formula  symmetry  case  method  remark  result
strontium silver copper selenide (SrAgCuSe2)  No. 12  -  ML-r²SCAN and r²SCAN+rVV10  -  static εr 15
(11-20)-oriented AgFe3Ge2Pd12 surface  No. 156  -  ML-DFT (r2SCAN)  -  specific surface energy 1.5 J/m^2
Hf2N2Se  P63/mmc  Hf vacancy  ML-r²SCAN with HSE06 band edges  further charges may be stable  (1+/0) donor level above the valence band 0.2 eV
SrAgF6  P-1  -  ML-r²SCAN and HSE06  -  static εr 11
O8RbSbV2  No. 15  -  ML-PBEsol+U  without LO-TO splitting  highest optical phonon frequency at Γ 1007 cm^-1
Rb3TmTe2S2  P-3  -  ML-r²SCAN+rVV10  -  shear elastic modulus 14 GPa
(221)-oriented InSbSr2Te5 surface  No. 36  -  ML-DFT (r2SCAN)  -  ionisation energy 5.0 eV
a-B74H26 (density 2.156 g/cm³)  -  -  ML-r²SCAN+rVV10  a learned potential made the glass  ΔEf 0.2 eV per atom
crystalline CuZr on amorphous HfSiO4  -  -  ML-DFT (r2SCAN)  a learned potential made the glass; this method failed a lab check  gate electrode EWF 3.9 eV
AlAs(001) contacted by Hf3Rh5  -  -  ML-r²SCAN with HSE06 band edges  this method failed a lab check  electron injection barrier 0.9 eV
B7Mg3Si4  No. 115  -  ML-r²SCANh  -  ε_inf 10
La-Fe-Al compound LaFeAl4  No. 63  -  ML-r²SCAN+rVV10  -  bulk modulus 80 GPa